ML-r²SCAN predicts that rhombohedral CaPd4AuTl2 (R-3m) has a Drude plasma frequency of 5.3 eV.
ML-r2SCAN+rVV10 with HSE06 band edges gives the AlInP2(001) (P-4m2) [zincblende (100)]/SrZrO3(110) (Pm-3m) interface a hole barrier from AlInP2 into SrZrO3 of 2.5 eV.
ML-r2SCAN+rVV10 gives rhombohedral Mg2CdZn2S5 (R3m) a bulk modulus B_0 of 68 GPa.
an ML model of the study of adsorption in HSE06+D4 (starting from r2SCAN's structures) gives a (100)-oriented tetragonal Mg2CN surface (I41/amd) an O adsorption energy (HSE06+D4) of 0.0 eV.